Estimated by a model fitted to DFT

alpha-quartz SiO2 (P3221), P_Si-Cr_i complex by ML-estimated HSE06 -> binding energy (positive if they attract) (between neutral defects) 1.94 eV
orthorhombic Si2N2O, germanium substituting for silicon paired with a vacancy on the silicon site by surrogate HSE06 -> neutral-state association energy 0.42 eV